A fitted model's guesses for real and hypothetical materials (not simulated directly).

When YCu$_{2}$In in Pmma is calculated with ML-DFT-r2SCAN, the plasma frequency is 4.3 eV. We ran ML-DFT-r2SCAN on GaZr$_{7}$N$_{8}$ in Fm-3m and found that its plasma frequency is 5.4 eV. We ran ML-DFT-r2SCAN on Mn$_{2}$MoAl$_{3}$ in Cmmm and found that its plasma frequency is 3.3 eV. When CrPd$_{6}$Cu in P4/mmm is calculated with ML-DFT-r2SCAN, the plasma frequency is 3.9 eV. When Ba$_{7}$Ca$_{5}$Zn$_{6}$Ga$_{18}$Pd$_{4}$ in P3 is calculated with ML-DFT-r2SCAN, the plasma frequency is 2.4 eV. We ran ML-DFT-r2SCAN on DyTa$_{4}$B$_{4}$Ir$_{3}$N in Imm2 and found that its plasma frequency is 2.9 eV. We ran ML-DFT-r2SCAN on HfMn$_{2}$Si$_{2}$B in P2$_{1}$ and found that its plasma frequency is 1.9 eV. When ZrIr2Co in P21/m is calculated with ML-DFT-r2SCAN, the plasma frequency is 3.4 eV. We ran ML-DFT-r2SCAN on YZnPdGa in F-43m and found that its plasma frequency is 5.4 eV. We ran ML-DFT-r2SCAN on Cr4CuC2P in P-6m2 and found that its plasma frequency is 1.9 eV. When Zn2InCo2Pd2 in Pm is calculated with ML-DFT-r2SCAN, the plasma frequency is 4.6 eV. We ran ML-DFT-r2SCAN on La$_{2}$Co$_{3}$Ga$_{4}$Al in P-4m2 and found that its plasma frequency is 2.2 eV. When La$_{6}$ZnC$_{4}$ in Cmcm is calculated with ML-DFT-r2SCAN, the plasma frequency is 1.9 eV. When ScV$_{5}$C$_{6}$ in C2/m is calculated with ML-DFT-r2SCAN, the plasma frequency is 3.8 eV. We ran ML-r2SCAN+rVV10 on Y$_{5}$AlGa$_{2}$S in Cmmm and found that its plasma frequency is 2.1 eV. We ran ML-DFT-r2SCAN on CoAl$_{2}$Si in P-3c1 and found that its plasma frequency is 4.5 eV. We ran ML-DFT-r2SCAN on ScInRhCu in P4/mmm and found that its plasma frequency is 5.1 eV. When Sr$_{3}$Ni$_{4}$Cu$_{4}$ in I-43m is calculated with ML-DFT-r2SCAN, the plasma frequency is 2.3 eV. We ran ML-DFT-r2SCAN on Ba6Ga5N in R-3c and found that its plasma frequency is 1.3 eV. When Li$_{2}$As$_{3}$ in C2/m is calculated with ML-DFT-r2SCAN, the plasma frequency is 2.2 eV. We ran ML-DFT-r2SCAN on Cu$_{3}$CrTe$_{4}$ in P-43m and found that its plasma frequency is 1.9 eV. When SiCa$_{2}$Au$_{2}$ in Cmc2$_{1}$ is calculated with ML-DFT-r2SCAN, the plasma frequency is 3.0 eV. When Pt2Te3S in C2/m is calculated with ML-r2SCAN+rVV10, the plasma frequency is 2.0 eV. We ran ML-DFT-r2SCAN on BaSrInGa in Amm2 and found that its plasma frequency is 2.5 eV.